These calculated values have been blurred a little, so none is exact.

Approximate r2SCAN+rVV10 with HSE06 band edges | the Ba4Sb2O(001)/In2S3(001) interface | conduction band offset ΔEc (positive if lower in In2S3) | 1.0 eV
The approximate HSE06 hybrid DFT value of the binding energy Eb (neutral defects, positive means attraction) for As on Ge's site next to interstitial H in diamond-cubic Ge (Fd-3m) is 1.65 eV.
Approximate PBE0 predicts the E(2+/0) - E_VBM for the P–P complex (P_Si–P_Si) in zircon-type ZrSiO4 to be about 5.37 eV.
The approximate HSE06 hybrid DFT functional places the three-dimensional migration energy for F migration by the interstitial mechanism in InP (F-43m, zinc-blende, charge -1) at 0.9 eV.
Using approximate r2SCAN meta-GGA, we find that the E(+/-) - E_VBM for the Li–N complex (Li_Zn–N_Se) in cubic zinc monoselenide (remark: the host may rearrange around Li_Zn–N_Se(+1)) is about 0.0 eV.
